Values estimated by a neural network for known or invented materials (not calculations):

With ML-HSE06, we obtain for Rb21Sm5Th3Sb16 in R3 (remark: 4f levels left out) a predicted energy band gap of 1.45 eV.
Calculations on LaC2 on Ga2AsSb(001) with ML-r2SCAN with HSE06 band edges (remark: this method failed a lab check) yield an E_c − E_F at the interface of -0.14 eV.
Calculations on an isolated Mn solute atom in Nb with ML-r²SCAN yield a solution energy relative to the elemental solute of 0.19 eV.
With ML-r2SCAN+rVV10, we obtain for a hexagonal Sc5Si3(10-10)/hexagonal BaNiO3(10-10) junction (remark: this method failed a lab check) a work of separation of 4.30 J/m2.
With ML-r2SCAN with HSE06 band edges, we obtain for an Y-for-Sr substitution in tetragonal Sr2ZnMoO6 (remark: further charges may be stable) an ε(1+/0) − E_v of 3.05 eV.
Calculations on NbCrAs4 in P2/m with ML-r²SCAN yield a modulus of rigidity of 72 GPa.
Calculations on a-Ga23Te77 with ML-r2SCAN+D3 (remark: a learned potential made the glass) yield an energy of formation of -0.10 eV atom⁻¹.
Calculations on La2SiAg3Al4 in P-4m2 with ML-r²SCAN yield a plasma energy ħω_p of 4.15 eV.
With ML-PBEsol with spin–orbit coupling, we obtain for LiCrCo5Ir in Amm2 a room-temperature resistivity of 31.3 μΩ-cm.
With ML-r2SCAN+rVV10 with HSE06 band edges, we obtain for a Fe-for-Cu substitution in Cu2MgGeTe4 in I-42m (remark: further charges may be stable) an ε(1+/0) − E_v of 0.60 eV.
With ML-r2SCAN with HSE06 band edges, we obtain for Sc3CoC4 on 4H-SiC(000-1) (remark: this method failed a lab check) an E_c − E_F at the interface of 1.09 eV.
With ML-HSE06, we obtain for CaZnSnS4 in Fdd2 a predicted energy band gap of 3.27 eV.
Calculations on a-Ge42Se29S29 with ML-r2SCAN+rVV10 (remark: a learned potential made the glass) yield a Young's modulus of 25.2 GPa.
Calculations on the interface of InGaP (In fraction 0.6875) with AlAs, pseudomorphic on AlAs(001) with ML-HSE06 with spin–orbit coupling (remark: this method failed a lab check) yield a conduction band discontinuity ΔE_c (positive if higher in the second layer) of 0.18 eV.
Calculations on a-Ga44S56 with ML-r²SCAN (remark: a learned potential made the glass) yield a static dielectric constant ε_0 of 11.0.
With ML-r2SCAN+rVV10, we obtain for O15H20Hf4 in C2/m an average electron effective mass of 1.73 m₀.